Within ML-DFT-r2SCAN, amorphous Ta0.51La0.4Hf0.09O2.055 (remark: a learned potential made the glass) is found to have a zero-frequency dielectric constant of 20.7.

amorphous La54Si28Hf18 oxynitride with 38% N was studied in ML-DFT-r2SCAN (remark: a learned potential made the glass), where its zero-frequency dielectric constant equals 21.3.

Within ML-DFT-r2SCAN, amorphous Ge14Te58S28 (remark: a learned potential made the glass) is found to have a zero-frequency dielectric constant of 21.2.

Within ML-DFT-r2SCAN, amorphous As39Sb28Se33 (remark: a learned potential made the glass) is found to have a zero-frequency dielectric constant of 22.8.